Formula & Functional & Unrelaxed work of separation [J/m²] \\
\hline
1L PdS₂ supported on PtTe & ML-r²SCAN+rVV10 & 0.32 \\